compound  space group  case  theory  result
Ca3La3Ga14Ag4  P-1  -  ML-GGA-PBEsol  shear modulus 38.3 GPa
PaO2F  P2_12_12_1  300 K  ML-r²SCAN+rVV10  lattice thermal conductivity without isotope scattering 3.6 W m-1 K-1
Cs9Sc2InO18  P-1  temperature: 300  ML-r²SCAN  isotope-pure κ_ph at room temperature, averaged over directions (BTE, r2SCAN) 0.71 W m-1 K-1
Na3MoAs3S2  P-1  -  ML-HSE06 with spin-orbit coupling where it matters, averaged at 300 K, over all directions  ⟨m_h*⟩ (HSE06) 1.51 m₀